Machine-learning estimates, not calculations

m-hafnia, defect pair of a boron substitutional on hafnium and a titanium substitutional on hafnium by surrogate HSE06 -> association energy (Fermi level at the conduction band minimum, energy cost of separating the pair) -0.5 eV
diamond-cubic germanium, defect pair of a substitutional yttrium atom and interstitial hydrogen by ML-estimated HSE06 -> association energy (neutral pair from neutral constituents, energy cost of separating the pair) 1.5 eV
theta-aluminum oxide, defect pair of a carbon substitutional on oxygen and interstitial potassium by ML-predicted HSE06 -> association energy (C(O)[3+] + K(i)[+] → (C(O)-K(i))[4+], energy cost of separating the pair) -0.93 eV
CaF2 [Fm-3m], Cl on F's site next to N on F's site by estimated HSE06 -> association energy (Cl(F)[0] + N(F)[2−] → (Cl(F)-N(F))[2−], energy cost of separating the pair) 0.37 eV